Rough figures, taken from calculations and perturbed at random

wurtzite GaN (P63mc), nearest-neighbor pair of a Zn atom occupying a Ga site and Cd at a Ga site / approximate HSE06 / binding energy at E_F = the conduction band's bottom -0.53 eV
monoclinic HfO2, C_O-Nb_Hf pair / approximate HSE06 / pair binding energy at total charge -3 -0.66 eV
α-quartz SiO2, B_Si-K_i pair / approximate HSE06 / binding energy of the complex formed via B_Si(0) + K_i(+1) → B_Si–K_i(+1) 0.38 eV
cubic GaAs, indium at a gallium site next to nitrogen in place of one arsenic atom / approximate HSE06 / binding energy (positive if they attract) (between neutral defects) 0.72 eV